Output of a DFT surrogate (not calculations)

Formula, Symmetry, System, Theory, Result
Mg₂Al₈SiGeP₁₂, P-42₁m, temperature: 300, ML-DFT-r2SCAN, direction-averaged phonon thermal conductivity of the isotopically pure crystal at 300 K from the Boltzmann transport equation with r2SCAN 36 W/(m K)
Cd₈Zn₂₃CoTe₃₂, P-42m, at T = 300 K, ML-DFT-r2SCAN, phonon thermal conductivity of the isotopically pure crystal 6.6 W/(m K)
Sr₆Y₂Al₄O₁₅, C2, at T = 300 K, ML-DFT-r2SCAN, phonon thermal conductivity of the isotopically pure crystal 1.14 W/(m K)
Tl₂Se₃, I2₁2₁2₁, -, ML-DFT-r2SCAN, direction-averaged phonon thermal conductivity of the isotopically pure crystal at 300 K from the Boltzmann transport equation with r2SCAN 0.36 W/(m K)
HgMoO₄, I4₁/a, -, ML-DFT-r2SCAN, direction-averaged phonon thermal conductivity of the isotopically pure crystal at 300 K from the Boltzmann transport equation with r2SCAN 1.77 W/(m K)
K2CdSn, Cmcm, temperature: 300, ML-r²SCAN+rVV10, direction-averaged phonon thermal conductivity of the isotopically pure crystal at 300 K from the Boltzmann transport equation with r2SCAN 0.81 W/(m K)
NiReSbO₇, P-3, at T = 300 K, ML-r²SCAN+U, phonon thermal conductivity of the isotopically pure crystal 5.6 W/(m K)
Cd2Ge3O8, Pmn21, temperature: 300, ML-DFT-r2SCAN, direction-averaged phonon thermal conductivity of the isotopically pure crystal at 300 K from the Boltzmann transport equation with r2SCAN 4.6 W/(m K)
Pd2V2O7, C2/c, at 300 K, ML-DFT-r2SCAN, phonon thermal conductivity of the isotopically pure crystal 3.8 W/(m K)
Rb₃Na₉AlCo₃H₂₄, Imma, at T = 300 K, ML-DFT-r2SCAN, phonon thermal conductivity of the isotopically pure crystal 2.12 W/(m K)
SrCdS₂, P6₃mc, -, ML-r²SCAN+rVV10, direction-averaged phonon thermal conductivity of the isotopically pure crystal at 300 K from the Boltzmann transport equation with r2SCAN 2.95 W/(m K)
CsMn₄Br₉, I4₁/a, at T = 300 K, ML-r²SCAN+U+rVV10, phonon thermal conductivity of the isotopically pure crystal 0.55 W/(m K)